Estimates for ideal, clean interfaces

According to estimated r2SCAN+rVV10, Fd-3m Bi2Ir2O7(111) on Fm-3m PbS(111) (remark: this method failed a lab check: work of separation) has a W_sep of 0.67 J/m^2.
According to estimated r2SCAN+rVV10, Fm3̄m Pt(111) covered by Pm3̄m TbZn(100) has a W_sep of 4.98 J/m^2.
According to estimated r2SCAN+rVV10, Pbcm CaNb2O4(010) on P21 HfZrO4(10-2) [ferroelectric hafnia (210)] has a W_sep of 1.76 J/m^2.
According to estimated r2SCAN+rVV10, Pd(001)/LiTaO₃(101̄0) (lithium niobate type) (remark: this method failed a lab check: a work of adhesion's change between two substrates) has a W_sep of 1.15 J/m^2.
At the estimated r2SCAN+rVV10 level, Pm-3m TmMg(110) on Pm-3n Nb3Te(110) shows a W_sep of 3.13 J/m^2.
According to estimated r2SCAN+rVV10, P4/nmm HfSiS(001) covered by C2/c Cu₆Sn₅(001) has a W_sep of 0.7 J/m^2.
At the estimated r2SCAN+rVV10 level, Im-3m V(110) on F-43m BAs(110) (remark: this method failed a lab check: work of separation) shows a W_sep of 3.68 J/m^2.
At the estimated r2SCAN+rVV10 level, F4̄3m CdTe(100) covered by Pm3̄m ZrIr₃(111) (remark: this method failed a lab check: work of separation) shows a W_sep of 2.09 J/m^2.
According to estimated r2SCAN+rVV10, Pm-3m PrMg(100) on Im-3m W(100) has a W_sep of 3.24 J/m^2.
At the estimated r2SCAN+rVV10 level, P63/mmc Hf(10-11) on I41/amd Mo2N(001) shows a W_sep of 4.53 J/m^2.
At the estimated r2SCAN+rVV10 level, Pbam Y₄C₅(100) covered by P4/mmm FeNi(001) shows a W_sep of 1.76 J/m^2.
According to estimated r2SCAN+rVV10, R3c BiAlO₃(112̄0) covered by P4/mmm MnIr(112) (remark: this method failed a lab check: work of separation) has a W_sep of 2.52 J/m^2.
According to estimated r2SCAN+rVV10, I4̄2d CdSnAs₂(110) covered by P6̄m2 ZrTe(101̄1) (remark: this method failed a lab check: work of separation) has a W_sep of 1.68 J/m^2.
At the estimated r2SCAN+rVV10 level, CoAl(110) on SiC(110) (zinc blende structure) (remark: this method failed its lab check) shows a W_sep of 3.05 J/m^2.
According to estimated r2SCAN+rVV10, F4̄3m AlP(100) covered by Fm3̄m K₂S(110) has a W_sep of 1.03 J/m^2.
At the estimated r2SCAN+rVV10 level, Pm3̄m FeRh(100) covered by I4/mcm Co₂B(101) shows a W_sep of 4.81 J/m^2.